Estimates, from a fitted model

Take the ML-estimated bulk modulus B of the tantalum aluminum boride TaAlB (space group Cmcm, orthorhombic) to be 216 GPa.
Take the ML-estimated bulk modulus B of EuSmO3 to be 156 GPa.
Take the ML-estimated bulk modulus B of the gallium molybdenum nitride Ga2Mo2N to be 170 GPa.
Take the ML-estimated bulk modulus B of chlorine monofluoride (ClF) to be 6.0 GPa.